Surrogate-model predictions

* rhombohedral ScAlCO (01-12)/zircon-type YVO4 (110): estimated r2SCAN+rVV10 work of separation 0.93 J m⁻²
* TiN(001) on NiSi(210) (MnP structure): estimated r2SCAN+rVV10 (remark: this method has passed no lab check, and failed one on pairs that react) work of separation 1.86 J m⁻²